largely disordered Tl<sub>3</sub>Ti gate electrode on a-HfO<sub>2</sub> by ML-r2SCAN (remark: a learned potential made the glass) → work of adhesion W<sub>ad</sub> for rigid separation 1.3 J/m2
TiMo2Fe2Ru4Ga2Ta (I4/mmm), (100) surface by ML-r2SCAN → E<sub>vac</sub> − E<sub>F</sub> 4.6 eV
C<sub>49</sub>-TiSi<sub>2</sub>/AlN(10-10) by ML-r2SCAN with HSE06 band edges (remark: this method failed a lab check) → E<sub>c</sub> − E<sub>F</sub> at the interface 2.3 eV
RuY<sub>3</sub>Ta (P-1) by ML-r2SCAN → Drude plasma energy ħΩ_p 2.1 eV